Task: estimate the ML-RPBE result for a (112)-oriented surface of K5OIBr2 (Immm, #71).
Answer: H adsorption energy (RPBE) -0.29 eV

Task: estimate the ML-RPBE result for a (001)-oriented surface of Hf5Si2Bi (I4/mcm, #140).
Answer: H adsorption energy (RPBE) -0.91 eV